## CoAu [P4/mmm], (100) surface
ML-r2SCAN results
work function: 4.6 eV

## RuIn2 [Fddd], (010) surface
ML-r2SCAN results
surface formation energy: 1.2 J/m^2

## Ir(111) on VSi2(0001) (C40 structure)
ML-r2SCAN+rVV10 results
remark: this method failed a lab check
work of separation: 5.2 J/m^2

## SrI₂ [#205], (110)-oriented surface
ML-r2SCAN results
E_vac − E_VBM: 6.5 eV

## YPd2Au5 [Pbam], neutral Y vacancy, Y-rich
ML-r2SCAN results
E_f: 4.1 eV

## BiY₀.₂₅Al₀.₇₅O₃/potassium niobate interface on a (001) SrTiO₃ substrate
an ML model of a dielectric-dependent hybrid + spin-orbit coupling results
remark: this method failed a lab check
conduction-band offset (KNbO₃ minus BiAl₀.₇₅Y₀.₂₅O₃): -0.8 eV

## VSnInBr₆ [#149]
ML-r2SCAN+U+rVV10 results
effective hole mass: 1.0 m₀

## 1L-WSe₂/a-Ti₀.₇Hf₀.₃O₂ interface
ML-r2SCAN with hybrid band edges results
remark: a learned potential made the glass; this method failed a lab check
conduction band offset (Ti₀.₇Hf₀.₃O₂ relative to WSe₂): 0.0 eV

## Sc4RuAg [P4/mnc]
ML-r2SCAN results
enthalpy of formation: -0.3 eV atom⁻¹

## Cr [#229], dilute Ti impurity
ML-r2SCAN results
heat of solution ΔH_sol from the pure element: 0.4 eV

## K₄InTeP₂IrAu₂ [#2]
ML-r2SCAN results
estimated VBM–CBM gap: 0.3 eV

## InFe2Te2RhO12 [P-421m]
ML-r2SCAN results
enthalpy of formation: -1.4 eV atom⁻¹

## NiCu₄TiNa₄Se₈ [#1]
ML-r2SCAN and r2SCAN+rVV10 results
static relative permittivity: 13

## Ga₈InFr₃ [#119], 300 K
ML-r2SCAN+rVV10 results
isotope-pure lattice thermal conductivity (LTC): 0.8 W m-1 K-1

## NbVO₄ [#12], 300 K
ML-r2SCAN+U results
isotope-pure lattice thermal conductivity (LTC): 14 W m-1 K-1

## RhCuAgO₄ [#74]
ML-r2SCAN results
remark: without LO-TO splitting
highest Γ-point phonon frequency: 600 cm^-1